{"formula": "BaCaS2", "sg": "P-3m1", "xc": "ML-r²SCAN and r²SCAN+rVV10", "electronic dielectric constant": 4.60}
{"formula": "Ag₃BiSO₆", "sg": "#4", "xc": "ML-r²SCAN", "incompressibility [GPa]": 55}
{"formula": "MgTa2O6", "sg": "P42/mnm", "case": "Pt on Mg's site, in the growth that favours it most", "xc": "ML-r²SCAN with HSE06 band edges", "remark": "further charges may be stable", "defect formation energy with EF halfway between the VBM and CBM [eV]": 0.40}
{"formula": "CaTe2", "sg": "P-1", "xc": "ML-r²SCAN", "incompressibility [GPa]": 29.2}
{"formula": "CuPd(110) on top of Ta-terminated tungsten carbide-type tantalum nitride (101̄2)", "xc": "ML-r²SCAN+rVV10", "remark": "this method failed a lab check", "interfacial work of separation [J m-2]": 4.21}
{"formula": "RuPSe", "sg": "#14", "case": "Cl(Se)", "xc": "ML-HSE", "remark": "further charges may be stable", "trap level Et − Ev (0/-1) [eV]": 0.64}
{"formula": "CaGe2", "sg": "Cmmm", "case": "(110) surface", "xc": "ML-r²SCAN", "vacuum work function [eV]": 3.57}
{"formula": "Pt₂Al", "sg": "#194", "case": "(101̄2)-oriented surface", "xc": "ML-r²SCAN", "surface energy per unit area [J m-2]": 1.72}
{"formula": "W₂Al", "sg": "#164", "xc": "ML-r²SCAN", "ΔHf [eV atom⁻¹]": -0.01}
{"formula": "amorphous Si68Mo32 oxynitride with 59% N", "xc": "ML-r²SCAN+rVV10", "remark": "a learned potential made the glass", "density (d) [g/cm3]": 3.86}
{"formula": "V₄RuAu₂", "sg": "#139", "xc": "ML-r²SCAN", "incompressibility [GPa]": 176}
{"formula": "Ta₃PdN", "sg": "#63", "xc": "ML-r²SCAN", "shear modulus [GPa]": 96}
{"formula": "Cs6Rb6Ge5Te21", "sg": "I4/mcm", "xc": "ML-G0W0 with spin-orbit coupling", "estimated Eg [eV]": 1.54}
{"formula": "ordered Al₀.₇₅In₂.₂₅BiP₄", "sg": "#44", "case": "Mg(Al)", "xc": "an ML model of the study of a defect (r²SCAN, against HSE06's band edges, with one trapped carrier's self-interaction removed)", "remark": "further charges may be stable", "defect formation enthalpy at mid-gap EF under the growth conditions most favourable to the defect [eV]": 0.27}
{"formula": "NaSr₆Y₂S₉", "sg": "#162", "case": "(21̄1̄2)-oriented surface", "xc": "ML-r²SCAN", "vacuum work function [eV]": 2.03}
{"formula": "Sc₂BeSi₃", "sg": "#191", "case": "(112̄2)-oriented surface", "xc": "ML-RPBE", "RPBE ΔE_ads(*C) [eV]": 2.16}
{"formula": "amorphous Ga87N13 oxynitride with 14% N", "xc": "ML-r²SCAN with HSE06's shift", "remark": "a learned potential made the glass; this method failed a lab check", "estimated Tauc-plot optical bandgap [eV]": 3.28}
{"formula": "silver orthothiophosphate (Ag₃PS₄)", "sg": "#31", "case": "Te(S), under the most favorable growth conditions for the defect", "xc": "ML-r²SCAN with HSE06 band edges", "remark": "further charges may be stable", "defect formation energy with EF halfway between the VBM and CBM [eV]": 0.32}
{"formula": "non-crystalline Si₀.₈₃Ca₀.₁₂Sn₀.₀₅O₀.₅₉₅N₀.₈₅₇", "xc": "ML-r²SCAN+rVV10", "remark": "a learned potential made the glass", "Young's modulus [GPa]": 154}
{"formula": "Ac5Ag2Sb6Te7", "sg": "P-6m2", "xc": "ML-r²SCAN", "shear modulus [GPa]": 24.9}
{"formula": "Mn₂PdS₆", "sg": "#12", "xc": "ML-r²SCAN+rVV10", "remark": "without LO-TO splitting", "highest Γ-point phonon frequency [cm-1]": 375}
{"formula": "junction between barium titanate and silver antimonate on LaAlO₃(001)", "xc": "an ML model of a dielectric-dependent hybrid with spin–orbit coupling", "remark": "this method failed a lab check", "hole barrier from the first layer into the second layer [eV]": -0.29}
{"formula": "Li₃BaMgPN₄", "sg": "#4", "xc": "ML-r²SCAN", "ε(0)": 13.9}
{"formula": "Dy2TeSe2", "sg": "P21/c", "case": "Se vacancy", "xc": "ML-r²SCAN with HSE06 band edges", "remark": "further charges may be stable; 4f levels left out", "trap level Et − Ev (+1/0) [eV]": 1.56}